Crystal	Symmetry	System	Theory	Remark	Result
MgNiTeSe	R3m	-	ML-r²SCAN+rVV10	without LO-TO splitting	top optical phonon 279 cm⁻¹
Pt	Fm-3m	dilute Sr solute	ML-r2SCAN	-	heat of solution from its element -0.43 eV
(321) Co4PtGe6 surface	I-42m	-	ML-RPBE	-	adsorption energy of O by RPBE 0.37 eV
Rh2NiFe4Al	P63/mcm	-	ML-r2SCAN	-	plasma frequency 4.41 eV